Properties predicted by machine learning

crystal; symmetry; method; result
MnFe; P63/m, #176; ML-r²SCAN, quasi-harmonic to first order; mean linear thermal expansion coefficient at room temperature from r2SCAN 13.6 ppm/K
ZnAl2Te4; Cmcm, #63; ML-r²SCAN, quasi-harmonic to first order; mean linear thermal expansion coefficient at room temperature from r2SCAN 9.9 ppm/K
KInOS; I212121, #24; ML-r²SCAN, quasi-harmonic to first order; mean linear thermal expansion coefficient at room temperature from r2SCAN 16.2 ppm/K
Lu5Zr7Te21; P-3m1, #164; ML-r²SCAN+rVV10; orientation-averaged linear expansion coefficient α(300 K) 12.7 ppm/K
Al2AuN3; P63mc, #186; ML-r2SCAN meta-GGA; orientation-averaged linear expansion coefficient α(300 K) 3.8 ppm/K
Pa3Fe3Mo4C8; P4/nmm, #129; ML-r²SCAN, quasi-harmonic to first order; mean linear thermal expansion coefficient at room temperature from r2SCAN 6.1 ppm/K
Fe2BeSi; I4/mmm, #139; ML-r²SCAN, quasi-harmonic to first order; mean linear thermal expansion coefficient at room temperature from r2SCAN 10.3 ppm/K
RaCd2P2; P2, #3; ML-r²SCAN+rVV10, quasi-harmonic to first order; mean linear thermal expansion coefficient at room temperature from r2SCAN 13.3 ppm/K
Sc3ZnIr8Rh4; P3; ML-r²SCAN, quasi-harmonic to first order; mean linear thermal expansion coefficient at room temperature from r2SCAN 8.0 ppm/K
DyRuGeSi; Cm, #8; ML-r²SCAN, quasi-harmonic to first order; mean linear thermal expansion coefficient at room temperature from r2SCAN 8.6 ppm/K
Mn3Re2Ni3Ge6; P-6m2, #187; ML-r2SCAN meta-GGA; orientation-averaged linear expansion coefficient α(300 K) 11.9 ppm/K
Rh3Cs2S2; R-3m, #166; ML-r²SCAN+rVV10, quasi-harmonic to first order; mean linear thermal expansion coefficient at room temperature from r2SCAN 19.0 ppm/K
BaLuIO6; I-42d, #122; ML-r²SCAN, quasi-harmonic to first order; mean linear thermal expansion coefficient at room temperature from r2SCAN 6.9 ppm/K
RaNi2Y6O12; C2/m; ML-r²SCAN, quasi-harmonic to first order; mean linear thermal expansion coefficient at room temperature from r2SCAN 10.1 ppm/K
Ac3ScS6; R-3; ML-r2SCAN meta-GGA; orientation-averaged linear expansion coefficient α(300 K) 7.9 ppm/K
Be2HfO4; R-3, #148; ML-r²SCAN, quasi-harmonic to first order; mean linear thermal expansion coefficient at room temperature from r2SCAN 2.5 ppm/K
Y4HfTaInO14; Pmm2, #25; ML-r²SCAN, quasi-harmonic to first order; mean linear thermal expansion coefficient at room temperature from r2SCAN 6.7 ppm/K
Sc2SiBSe; P-6m2; ML-r²SCAN, quasi-harmonic to first order; mean linear thermal expansion coefficient at room temperature from r2SCAN 9.5 ppm/K
Sc3HfC; Pm-3m, #221; ML-r²SCAN, quasi-harmonic to first order; mean linear thermal expansion coefficient at room temperature from r2SCAN 7.1 ppm/K
Cu2Ir; Cmcm, #63; ML-r²SCAN, quasi-harmonic to first order; mean linear thermal expansion coefficient at room temperature from r2SCAN 11.2 ppm/K
Sr2Ti2Bi2OF2; I4/mmm, #139; ML-r2SCAN meta-GGA; orientation-averaged linear expansion coefficient α(300 K) 13.7 ppm/K
WMoO6; P1, #1; ML-r2SCAN meta-GGA; orientation-averaged linear expansion coefficient α(300 K) 11.7 ppm/K
Nb2Ge; I4/mcm, #140; ML-r2SCAN meta-GGA; orientation-averaged linear expansion coefficient α(300 K) 7.0 ppm/K
Ru7SnO16; Immm, #71; ML-r2SCAN meta-GGA; orientation-averaged linear expansion coefficient α(300 K) 4.6 ppm/K
Gd3Ga5O12; Ia-3d, #230; ML-r2SCAN meta-GGA; orientation-averaged linear expansion coefficient α(300 K) 7.1 ppm/K
PICl2; Pnma, #62; ML-r²SCAN+rVV10, quasi-harmonic to first order; mean linear thermal expansion coefficient at room temperature from r2SCAN 36.1 ppm/K
TiNi4Al5; P4/mmm, #123; ML-r²SCAN, quasi-harmonic to first order; mean linear thermal expansion coefficient at room temperature from r2SCAN 11.4 ppm/K
F3Au3As4; I-43d, #220; ML-r²SCAN, quasi-harmonic to first order; mean linear thermal expansion coefficient at room temperature from r2SCAN 17.2 ppm/K
Na4(SO4)Te; P213, #198; ML-r2SCAN meta-GGA; orientation-averaged linear expansion coefficient α(300 K) 26.4 ppm/K
Fe2Pt2O7; Fd-3m, #227; ML-r²SCAN, quasi-harmonic to first order; mean linear thermal expansion coefficient at room temperature from r2SCAN 7.9 ppm/K
SmNi4Se8; R-3m, #166; ML-r²SCAN, quasi-harmonic to first order; mean linear thermal expansion coefficient at room temperature from r2SCAN 10.2 ppm/K
Ba3MoO6; R-3, #148; ML-r²SCAN, quasi-harmonic to first order; mean linear thermal expansion coefficient at room temperature from r2SCAN 9.1 ppm/K